{"compound": "BIrO3", "space_group": "R-3", "method": "ML-r2SCAN", "r2SCAN-calculated ε_inf": 6.31}
{"compound": "Ba8Pd4Pt", "space_group": "R-3m", "method": "ML-r2SCAN", "shear modulus G [GPa]": 8.4}
{"compound": "La12Fe6Ga", "space_group": "Im-3, No. 204", "method": "ML-r2SCAN", "ħω_p [eV]": 1.87}
{"compound": "ThOCl2", "space_group": "I41/acd", "system": "temperature: 300", "method": "ML-r2SCAN+rVV10", "average lattice thermal conductivity κ_L at 300 K without isotope scattering (Boltzmann transport equation, r2SCAN) [W/m-K]": 3.9}
{"compound": "Pr2Rh5Mg4", "space_group": "Fmmm, No. 69", "method": "ML-r2SCAN", "B_0 [GPa]": 94}
{"compound": "CaTi2SnO6", "space_group": "Amm2", "system": "neutral O vacancy, O-rich", "method": "ML-r2SCAN", "ΔE_f [eV]": 5.29}
{"compound": "HfTiGa2GeN5", "space_group": "P4_122, No. 91", "method": "ML-HSE06", "estimated bandgap energy [eV]": 0.10}
{"compound": "Sn", "space_group": "Fd-3m, No. 227", "system": "Si as a dilute alloying solute", "method": "ML-r2SCAN", "enthalpy of solution from the pure element [eV]": 0.75}